Estimates for ideal, clean interfaces

Compound & Theory & Remark & Result \\
\hline
TiAl(101) on a SrF$_{2}$(110) (fluorite type) substrate & estimated r2SCAN+rVV10 & this method failed a lab check: a work of adhesion's change between two substrates & reversible work per unit area to separate the interface into two free surfaces 0.65 J/m^2 \\
TiIr$_{3}$(110)/V$_{2}$MoO$_{8}$(010) interface & estimated r2SCAN+rVV10 & this method failed a lab check: work of separation & work per unit area to separate the interface into two free surfaces 2.77 J/m^2 \\
P4/mmm TiAlN2(001) [rock salt (100)] on Im-3m Ta(100) & estimated r2SCAN+rVV10 & - & work per unit area to separate the interface into two free surfaces 3.25 J/m^2 \\
TiH$_{2}$(112)/La$_{2}$BiO$_{2}$(103) interface & estimated r2SCAN+rVV10 & - & work per unit area to separate the interface into two free surfaces 1.55 J/m^2 \\
W(110) on a BaO-terminated BaSnO$_{3}$(001) (cubic perovskite type) substrate & estimated r2SCAN+rVV10 & this method failed a lab check: a work of adhesion's change between two substrates & reversible work per unit area to separate the interface into two free surfaces 1.22 J/m^2 \\
Pm-3n Mo3Ga(100) on Pm-3m FeNi3(100) & estimated r2SCAN+rVV10 & - & work per unit area to separate the interface into two free surfaces 5.18 J/m^2 \\
NbRh$_{3}$(110)/Ta(100) interface & estimated r2SCAN+rVV10 & - & work per unit area to separate the interface into two free surfaces 5.4 J/m^2 \\
Re(0001) on a NbC(110) (rock salt type) substrate & estimated r2SCAN+rVV10 & this method has passed no lab check, and failed one on pairs that react & reversible work per unit area to separate the interface into two free surfaces 5.27 J/m^2 \\
CuTe(001)/ThOS(001) interface & estimated r2SCAN+rVV10 & this method failed a lab check: work of separation & work per unit area to separate the interface into two free surfaces 0.36 J/m^2 \\
Ca(100)/SrTe(100) interface & estimated r2SCAN+rVV10 & this method failed a lab check: work of separation & work per unit area to separate the interface into two free surfaces 0.59 J/m^2 \\
ScAl$_{3}$(100)/FeB(210) interface & estimated r2SCAN+rVV10 & - & work per unit area to separate the interface into two free surfaces 3.25 J/m^2 \\
ScRh$_{3}$(100)/K$_{2}$Se$_{3}$(110) interface & estimated r2SCAN+rVV10 & this method failed a lab check: work of separation & work per unit area to separate the interface into two free surfaces 2.05 J/m^2 \\
Nb$_{3}$Sn(110)/LaGa$_{2}$(0001) interface & estimated r2SCAN+rVV10 & - & work per unit area to separate the interface into two free surfaces 3.9 J/m^2 \\
YRh$_{2}$(110)/TaRuSb(110) interface & estimated r2SCAN+rVV10 & this method failed a lab check: work of separation & work per unit area to separate the interface into two free surfaces 3.47 J/m^2 \\
InNbO$_{4}$(010)/cubic C(100) interface & estimated r2SCAN+rVV10 & - & work per unit area to separate the interface into two free surfaces 2.44 J/m^2 \\
Os(0001)/Mo$_{2}$C(010) interface & estimated r2SCAN+rVV10 & - & work per unit area to separate the interface into two free surfaces 5.4 J/m^2 \\